Crystal; Method; Remark; Interface separation energy [J/m2]
fcc Au (111)/β-Zr₂N₂S (0001) interface; ML-r²SCAN+rVV10; this method failed a lab check; 0.99
fcc Pt (100)/HgAu₂P₄ (001) [Fddd] interface; ML-r²SCAN+rVV10; this method failed a lab check; 3.27
C2/m BiSe2(10-1) on P-42m AgIn5Se8(001); ML-r²SCAN+rVV10; this method failed a lab check; 0.40
bcc Li (100)/cubic LaP (100) interface; ML-r²SCAN+rVV10; this method failed a lab check; 1.08